# ML estimates (not simulated directly)

Y impurity in Pt at T = 750 K / ML-DFT (r2SCAN) / grain-boundary segregation free energy ΔG_seg -0.69 eV